Estimated by a model fitted to DFT

We ran estimated DFT-HSE06 on a complex of N at the O position and N at an interstitial site in ordered Hf0.5Zr0.5O2 [Pc] (ordered alloy) (remark: shallow levels aren't counted) and found that its transition level above valence band (+2/+1) is 2.12 eV.
We ran ML-DFT-HSE06 on a complex of Zr at the Al position and Cu at an interstitial site in corundum (alumina) (remark: shallow levels aren't counted) and found that its transition level above valence band (+4/+3) is 0.38 eV.
When a complex of Sr at the Hf position and Mn at an interstitial site in monoclinic hafnium oxide is calculated with surrogate DFT-HSE06 (remark: shallow levels aren't counted), the transition level above valence band (+3/+2) is 0.97 eV.
We ran ML-DFT-HSE06 on a complex of Fe at the Ga position and Li at the In position in IGZO (InGaZnO4) [P2/m] (ordered alloy) (remark: shallow levels aren't counted) and found that its transition level above valence band (0/-1) is 0.78 eV.
We ran surrogate DFT-HSE06 on N on O's site next to Zn on Si's site in α-quartz SiO2 [P3221] (remark: shallow levels aren't counted) and found that its transition level above valence band (-1/-2) is 4.54 eV.
When a complex of Fe at the Ti position and N at the O position in anatase titanium dioxide [I4_1/amd] is calculated with ML-predicted DFT-HSE06 (remark: shallow levels aren't counted), the transition level above valence band (-2/-3) is 3.6 eV.
When a complex of Ti at the Ga position and C at an interstitial site in monoclinic gallium oxide is calculated with ML-predicted DFT-HSE06 (remark: shallow levels aren't counted), the transition level above valence band (+2/+1) is 2.61 eV.
When Sn on Si's site next to Zn on Si's site in β-Si3N4 [P63/m] is calculated with ML-estimated DFT-HSE06 (remark: shallow levels aren't counted), the transition level above valence band (0/-1) is 0.78 eV.
We ran estimated DFT-HSE06 on a complex of Zn at the In position and an O vacancy in bixbyite indium oxide [Ia-3] (remark: shallow levels aren't counted) and found that its transition level above valence band (+2/+1) is 0.22 eV.
We ran ML-predicted DFT-HSE06 on a complex of Al at the Ga position and Cl at the Sb position in gallium antimonide-I (remark: shallow levels aren't counted) and found that its transition level above valence band (+1/0) is 0.33 eV.
When a complex of C at the Ga position and Y at the Ga position in wurtzite gallium nitride [P6_3mc] is calculated with ML-predicted DFT-HSE06 (remark: shallow levels aren't counted), the transition level above valence band (+1/0) is 3.04 eV.
We ran ML-DFT-HSE06 on a complex of Mg at the Zr position and Mn at the Zr position in monoclinic zirconia (remark: shallow levels aren't counted) and found that its transition level above valence band (-2/-3) is 2.37 eV.